Task: estimate the ML-r2SCAN result for Sr2NiPt4Si3 (strontium nickel platinum silicide) [P-4m2, tetragonal].
Answer: lowest plasma frequency 2.4 eV

Q: What does ML-r²SCAN shifted to the HSE06 gap give for Tl3AsF6 [R3, rhombohedral]?
A: The refractive index at 589 nm (across c) is 2.0.

Q: What does ML-r2SCAN give for WCoP (tungsten cobalt phosphide) [Pnma, orthorhombic]?
A: The mean sound speed is 3.6 km/s.

Task: estimate the ML-r2SCAN result for the Cu-Au-Zn compound Cu4AuZn [P21/m, monoclinic].
Answer: colour CIELAB (L*) 88